Surrogate-model predictions

[surrogate r2SCAN+rVV10] I4/mcm W5Si3(100) on F-43m BeS(100) (remark: this method failed a lab check: work of separation): work of separation = 1.82 J/m²